Surrogate-model predictions

Within surrogate HSE06, Si substituting for Ti and a single Y atom replacing Ti on neighbouring sites in anatase TiO2 is found to have an energy gain upon Si_Ti(0) + Y_Ti(+1) → Si_Ti–Y_Ti(+1) of 0.51 eV.

Within ML-estimated HSE06, a single Hf atom replacing Ga with an interstitial H atom as its nearest neighbour in wurtzite GaN [P63mc] is found to have a binding energy, neutral complex from neutral partners of 1.92 eV.

Na on Hf's site next to Sc on Si's site in hafnon, HfSiO4 was studied in surrogate HSE06, where its binding energy (positive if they attract) (Na_Hf(0) + Sc_Si(0) → Na_Hf–Sc_Si(0)) equals 1.05 eV.

Within surrogate HSE06, the Ga_N-O_N pair in β-Si3N4 is found to have a binding energy of the -3 complex of 0.27 eV.

Within ML-r2SCAN, vacancy-mediated S_Zr (V_Zr partner) in ZrN (rock-salt) is found to have an energy barrier for diffusion (excluding formation) of 3.17 eV.

Cl at a site normally held by S in the first coordination shell of a single Li interstitial in cubic ZnS was studied in ML-HSE06, where its binding energy (positive if they attract) (Cl_S(+1) + Li_i(+1) → Cl_S–Li_i(+2)) equals -0.4 eV.

Interstitial H next to interstitial Na in monoclinic HfO2 was studied in surrogate HSE06, where its binding energy (positive if they attract) (H_i(-1) + Na_i(+1) → H_i–Na_i(0)) equals 0.54 eV.

One Be atom in an interstitial position as a nearest neighbour of a single O vacancy in zircon-type ZrSiO4 was studied in surrogate HSE06, where its binding energy of the pair in charge state -2 equals 1.48 eV.

Sn on Si's site next to a vacancy of Si in α-quartz SiO2 was studied in estimated HSE06, where its binding energy (positive if they attract) (Sn_Si(0) + v_Si(-1) → Sn_Si–v_Si(-1)) equals 2.68 eV.

Within ML-HSE06, B on the C sublattice in the first coordination shell of Sc substituting for C in C [Fd-3m] is found to have a binding energy for E_F pinned at the conduction band's bottom of -2.82 eV.

Substitutional Fe on the Ge sublattice paired with P substituting for O in rutile GeO2 was studied in surrogate HSE06, where its binding energy in the neutral charge state equals 1.19 eV.

A Mn_i interstitial beside a Ga atom occupying an O site in bixbyite In2O3 [Ia-3] was studied in ML-HSE06, where its fixed-charge binding energy for Ga_O(+1) + Mn_i(+1) → Ga_O–Mn_i(+2) equals 1.35 eV.

Within estimated HSE06, a complex of P substituting for Ga and a Sn_In substitution in CuAu-I ordered InGaAs2 [P-4m2] (an ordered alloy) is found to have a binding energy (positive if they attract) (Fermi level at the valence band's top) of -0.56 eV.

Within ML-HSE06, the F_N-K_B pair in bulk hexagonal BN (remark: shallow levels aren't counted) is found to have a -1/-2 level, VBM-referenced of 4.85 eV.

Within estimated HSE06, Fe migration by the interstitial mechanism in SnO2 [P42/mnm] (rutile, charge +1) is found to have a migration barrier of 0.29 eV.

The first-neighbour pair formed by the Li-on-Mg substitution and Mn substituting for Mg in rock-salt MgO was studied in ML-estimated HSE06 (remark: shallow levels aren't counted), where its ε(0/-1) above the valence band maximum equals 2.89 eV.